According to ML-HSE06, rhombohedral Y3ZrNi8 (R3m) has a predicted band gap of 0.00 eV.
According to ML-r2SCAN, AlTa/a-HfO2 (remark: a learned potential made the glass; this method failed a lab check) has an effective workfunction Φ_eff of 3.58 eV.
At the ML-r2SCAN+rVV10 with HSE06 band edges level, I4/mcm Ta2Ni(110) on P4/nmm BiOF(001) (remark: this method failed a lab check) shows a Schottky barrier height for electrons of 0.70 eV.
According to ML-r2SCAN, HfGe2/AlSb (001) has an interface energy per unit area of 0.66 J m-2.
At the ML-r2SCAN+rVV10 level, bilayer LiNbCl6 (remark: this method failed a lab check) shows an interlayer separation energy of 0.215 J m-2.
At the ML-HSE06 + spin-orbit coupling level, the interface of Zn0.8125Cd0.1875Se with In0.4375Al0.5625As, (001) orientation, at the in-plane lattice constant of InP (remark: this method failed a lab check) shows a conduction-band edge of In0.4375Al0.5625As above that of Zn0.8125Cd0.1875Se of 0.21 eV.
According to ML-r2SCAN+rVV10 with HSE06 band edges, the Li2S (111) [Fm-3m]/SrO (100) [Fm-3m] heterojunction has a valence-band edge of Li2S above that of SrO of 0.31 eV.
According to ML-r2SCAN, Sr2LaMgN (P4/mmm) has a modulus of elasticity in shear of 27.3 GPa.
According to ML-r2SCAN, cubic Ba4Ti2WSeO12 (Fm-3m) has a compression modulus of 161 GPa.
At the ML-r2SCAN+D3 level, a-As–Se (13 at.% As and 87 at.% Se) (remark: a learned potential made the glass) shows a form. energy of 0.06 eV atom⁻¹.
At the ML-r2SCAN+rVV10 level, tetragonal Be7Zn7P6N18O2 (P-4m2) shows an effective hole mass of 1.14 m_0.
According to ML-r2SCANh, monoclinic Ca3Lu4Ga2O12 (P21/c) has an εs of 15.8.
At the ML-RPBE level, the (110) surface of Fe2Mn3O7 (P-1) shows a RPBE-calculated adsorption energy E_ads for CO of -0.36 eV.
According to ML-r2SCAN, tetragonal Co3Ir3Ga2 (P4/mmm) has a ΔHf of -0.18 eV atom⁻¹.
According to ML-r2SCAN+U, hexagonal Cu2Ru3O8 (P63mc) has a modulus of elasticity in shear of 52 GPa.
At the ML-r2SCAN+U level, orthorhombic Ti2BaO4 (Imma) shows an εs of 22.6.
According to ML-r2SCAN+rVV10 with HSE06 band edges, single-layer TiS3/Ni (100) (remark: this method failed a lab check) has a Schottky barrier height for electrons of 0.11 eV.
According to ML-RPBE, a (103)-oriented surface of tetragonal HfIr (P4/mmm) has a RPBE ΔE_ads(*H) of -0.55 eV.
According to ML-PBEsol, orthorhombic Mo7B2 (Pmmm) has a resistivity ρ at 300 K of 37.2 μΩ-cm.
According to ML-r2SCAN+rVV10 with HSE06 band edges, a W (100) [Im-3m] contact on Lu2WO6 (101) [P2/c] (remark: this method failed a lab check) has a Schottky barrier height for electrons of 0.63 eV.
According to ML-HSE06, monoclinic Sr2YAgSe4 (P2/m) has a predicted band gap of 1.88 eV.
At the ML-BEEF-vdW, on RPBE's structures level, a (20-21)-oriented surface of hexagonal LuScFe8B2 (P6/mmm) shows an adsorption energy ΔE_O calculated with the BEEF-vdW functional of -2.19 eV.
At the ML-r2SCAN level, a (001)-oriented surface of orthorhombic K2ZnZrS4 (Amm2) (from the bulk band edges) shows an ionization energy of 3.65 eV.
According to ML-r2SCAN, crystalline AuMo/a-HfO2, interfacial oxygen 4.5 nm⁻² (remark: a learned potential made the glass; this method failed a lab check) has an effective workfunction Φ_eff of 5.03 eV.
According to ML-r2SCAN+rVV10, Y2SeSCl2 (P-1) has an effective hole mass of 1.29 m_0.
According to ML-r2SCAN, a (013)-oriented surface of orthorhombic LaNi5Si2 (Immm) has a vacuum work function of 3.86 eV.
According to ML-r2SCAN+rVV10 with HSE06 band edges, Pr incorporated on the Cd sublattice (Pr_Cd) in tetragonal CdIn2GeAs4 (I-42m) (remark: further charges may be stable; 4f levels left out) has an ε(+/0) − Ev of 0.46 eV.
At the ML-r2SCAN level, tetragonal Al4GeC4 (I-4m2) shows an ε∞ (r2SCAN) of 7.42.
At the ML-r2SCAN+rVV10 level, triclinic C6H8IN3O2 (P-1) shows an electron effective mass m* of 6.0 m_0.
At the ML-r2SCAN+rVV10 level, a MoSe2 (0001) [P63/mmc]/Mo3Al2C (100) [P4132] junction (remark: this method failed a lab check) shows a work of interfacial separation of 1.18 J m-2.
At the ML-PBEsol + spin-orbit coupling level, orthorhombic CaMg2Cu (Cmcm) shows a resistivity ρ at 300 K of 12.9 μΩ-cm.
According to ML-r2SCAN+rVV10, a Cu3Ge (100) [Pmmn]/Ca3GeO (011) [Imma] junction (remark: this method failed a lab check) has a work of interfacial separation of 1.67 J m-2.